Estimates, from a fitted model

For each compound: ML-estimated bulk modulus B [GPa]; ML-estimated hardness [GPa]
Sb11Ir = 61, 2.11
DyAl6S8 = 59, 3.26
Fe2Ir2O7 = 252, 12.9
Yb3Rh = 43.2, 1.08
CaC12N4Cl2 = 22.2, 4.13
YSiPt3 = 166, 6.4
Co0.96Mg0.04Se = 62, 3.25
HgS0.46Se0.54 = 54, 0.431
Ge2SiS4 = 21.1, 1.42
Ba2Si2NiO7 = 96, 6.9
Ca0.96Hf0.04 (P63/mmc) = 18.9, 0.424
RbBaF3 = 38.0, 0.81
Ca3V3Bi5HgS19 = 38.1, 1.78
RbEuP4Ni4 = 60, 5.4
BaSr5O6 = 89, 4.90
AuI3 = 13.0, 0.69
Ca2CoIr3O9 (P-1) = 157, 9.1
GdCoO3 = 177, 11.2
AlF7K2Ni = 68, 3.09
CaTi2 = 55, 1.75
Nb5SiP2 = 203, 13.0
Fe2PdO4 = 174, 8.0
Sc6TiGe3O17 = 156, 8.7
Ba3Co2O6 = 104, 5.8